Estimates, from a fitted model

Columns: ML-estimated band gap [electron volts]; ML-estimated volume per atom [Å³ per atom]; ML-estimated Debye temperature Θ_D [K]; ML-estimated linear thermal expansion coefficient [×10⁻⁶ K⁻¹]; ML-estimated elastic modulus [GPa]
Pr3WBr3O6: 3.27 16.91 290 13 107
RbAlSe₂: 3.53 30.7 160 25 22.2
La₂Ge₀.₉₈Sn₀.₀₂S₄: 2.31 23.9 280 13 74
CuSr₂InTe₄: 1.25 31.0 190 15 46.1
Mg₂Al₂B₄Se₃S₈: 3.48 19.67 320 10 60
TaNb3V3PO20: 2.76 15.06 420 0.5 110
La₄As₂O₁₁: 5.02 14.57 390 9 129
Al6Te10Pb: 1.69 32.2 180 12 35.3
HgSn₀.₀₅Te₀.₉₅: 0.30 33.0 140 9 37.3
Ag₂SiTe₃: 0.88 29.2 150 11 33.6
Eu₂Pd₂CuO₈: 1.31 12.22 360 8.0 145
CuPAuSe₃: 1.30 22.2 190 11 46.7
Ti₂S₂.₈₅O₀.₁₅: 0.17 17.34 430 14 118
Al₀.₆₄In₀.₃₆N: 3.39 12.00 630 4.4 243
CdSe₀.₁₅S₀.₈₅: 2.23 25.3 210 4.2 48.5
TaAsRu: 1.08 16.17 320 7.3 214
GaSb0.9Bi0.1: 0.44 28.8 260 6.5 76
BaH₄N₂: 3.70 12.29 270 19 34.7
Cs₄Ge₃B₆O₁₇: 5.51 14.51 370 14 81
Ca₂H₃Br: 3.26 15.45 410 20 72
EuS₀.₅Se₀.₅: 1.85 28.2 240 14 80
Ce₀.₉Tb₀.₁O₁.₉: 3.16 13.43 450 11 214
Ga1.95Sn0.05O3: 4.95 10.56 550 6.3 217
BaIr(PO₄)₂: 1.79 13.37 350 10 94